Calculated results with some random noise added

When the silicon-nitrogen pair (Si_Hf–N_O) in monoclinic hafnium oxide is calculated with approximate HSE (remark: N_O–Si_Hf(+5) can rearrange into a lower defect; N_O–Si_Hf(+4) has rearranged away from the named sites), the trap level Et − Ev (5+/4+) is 0.1 eV.
When the bismuth-boron pair (Bi_Ge–B_Ge) in germanium (Ge) is calculated with approximate HSE, the binding energy of the complex (neutral defects, > 0 is attractive) is 1.09 eV.
We ran approximate HSE on the oxygen-hafnium pair (O_i–Hf_Y) in cubic yttrium oxide (Ia-3, cubic) and found that its binding energy of the complex (Hf_Y¹⁺ + O_i¹⁺ ⇌ (Hf_Y–O_i)²⁺, > 0 is attractive) is -0.28 eV.
When Cl on O's site next to Hf on Al's site in α-Al2O3 (R-3c) is calculated with approximate HSE (remark: Cl_O–Hf_Al(0) has rearranged away from the named sites; the host may rearrange around Cl_O–Hf_Al(0)), the binding energy of the complex (Cl_O¹⁺ + Hf_Al¹⁻ ⇌ (Cl_O–Hf_Al)⁰, > 0 is attractive) is 1.46 eV.
When the tantalum-nitrogen pair (Ta_Hf–N_O) in ordered Hf0.5Zr0.5O2 (Pc, monoclinic) (an ordered alloy) is calculated with approximate HSE, the binding energy of the complex (neutral defects, > 0 is attractive) is 2.83 eV.
We ran approximate HSE on Nb on Zr's site next to Sr on Zr's site in monoclinic ZrO2 (P21/c) (remark: the host may rearrange around Nb_Zr–Sr_Zr(+1); the host may rearrange around Sr_Zr(0)) and found that its binding energy of the complex (Nb_Zr¹⁺ + Sr_Zr⁰ ⇌ (Nb_Zr–Sr_Zr)¹⁺, > 0 is attractive) is 0.02 eV.
We ran approximate HSE on the manganese-carbon pair (Mn_Ga–C_Ga) in gallium nitride (GaN) and found that its binding energy of the complex (C_Ga¹⁺ + Mn_Ga¹⁺ ⇌ (C_Ga–Mn_Ga)²⁺, > 0 is attractive) is 0.39 eV.
We ran approximate HSE on Y on Al's site next to a vacancy of N in wurtzite AlN (P63mc) and found that its trap level Et − Ev (1−/2−) is 5.25 eV.
When the vacancy-titanium pair (V_Si–Ti_Si) in β-silicon nitride is calculated with approximate HSE (remark: Ti_Si–v_Si(0) can rearrange into a lower defect; the host may rearrange around Ti_Si–v_Si(0); Ti_Si–v_Si can rearrange into a lower defect; v_Si can rearrange into a lower defect), the binding energy of the complex (Fermi energy at the valence band edge, > 0 is attractive) is 0.7 eV.
We ran approximate HSE on the fluorine-carbon pair (F_i–C_Si) in α-quartz silica (P3_221, trigonal) (remark: C_Si–F_i(+1) can rearrange into a lower defect; C_Si–F_i can rearrange into a lower defect; F_i(+1) can rearrange into a lower defect; F_i can rearrange into a lower defect) and found that its binding energy of the complex (C_Si⁰ + F_i¹⁺ ⇌ (C_Si–F_i)¹⁺, > 0 is attractive) is 1.89 eV.
We ran approximate HSE on Be on Si's site next to interstitial F in 4H-SiC (P63mc) (remark: Be_Si–F_i can rearrange into a lower defect) and found that its binding energy of the complex (neutral defects, > 0 is attractive) is 4.08 eV.
We ran approximate HSE on the hydrogen-hydrogen pair (H_i–H_i) in hexagonal lanthanum oxide (P-3m1, trigonal) and found that its trap depth Ec − Et (2+/0) is 1.65 eV.
We ran approximate HSE on the nitrogen-beryllium pair (N_O–Be_Ga) in β-gallium oxide (C2/m, monoclinic) (remark: Be_Ga–N_O(+2) has rearranged away from the named sites; the host may rearrange around Be_Ga–N_O(+2); Be_Ga–N_O(+1) is lower with its parts further apart) and found that its trap level Et − Ev (2+/1+) is 1.94 eV.
We ran approximate HSE on the germanium-carbon pair (Ge_In–C_O) in bixbyite indium oxide (remark: at or just beyond a band edge in HSE06) and found that its trap level Et − Ev (3+/0) is 2.84 eV.
When the hydrogen-vacancy pair (H_i–V_O) in rhombohedral perovskite lanthanum aluminate is calculated with approximate HSE (remark: the atom fills the vacancy), the trap depth Ec − Et (3+/1+) is 3.32 eV.
When the titanium-nitrogen pair (Ti_Mo–N_S) in molybdenite (molybdenum disulfide) (P6_3/mmc, hexagonal) is calculated with approximate HSE, the binding energy of the complex (neutral defects, > 0 is attractive) is -0.04 eV.
We ran approximate HSE on the platinum-germanium pair (Pt_Si–Ge_Si) in silicon (Si) and found that its binding energy of the complex (Ge_Si⁰ + Pt_Si⁰ ⇌ (Ge_Si–Pt_Si)⁰, > 0 is attractive) is -0.27 eV.
We ran approximate HSE on the oxygen-magnesium pair (O_C–Mg_C) in cubic diamond (carbon) and found that its binding energy of the complex (neutral defects, > 0 is attractive) is 5.78 eV.
We ran approximate HSE on interstitial titanium (Ti_i) diffusion in zinc oxide (ZnO) (net charge +4) (remark: In r2SCAN a form with the displaced host atom further from the guest, or the host further rearranged, lies up to 0.5 eV below the lowest compact form) and found that its E_mig within the (0 0 1) plane is 0.94 eV.